Machine-learning estimates, not calculations

When the Be–O complex (Be_i–O_i) in monoclinic hafnium oxide is calculated with ML-estimated HSE06 (remark: shallow levels aren't counted), the transition level below conduction band (+3/+2) is 5.36 eV.
When the complex formed by C-site S and C-site vanadium in 4H-silicon carbide (P63mc) is calculated with ML-HSE06 (remark: shallow levels aren't counted), the transition level below conduction band (+3/+2) is 2.04 eV.
We ran estimated HSE06 on the Pt–Cr complex (Pt_Si–Cr_i) in Si (silicon) (remark: shallow levels aren't counted) and found that its transition level below conduction band (+1/0) is 0.78 eV.
We ran estimated HSE06 on the Na–F complex (Na_Hf–F_i) in HfZrO4 (HZO) (Pc) (ordered alloy phase) (remark: shallow levels aren't counted) and found that its transition level below conduction band (0/-1) is 4.45 eV.
We ran estimated HSE06 on the Zn–vacancy complex (Zn_Al–v_Al) in theta-alumina (C2/m) (remark: shallow levels aren't counted) and found that its transition level below conduction band (+2/+1) is 6.48 eV.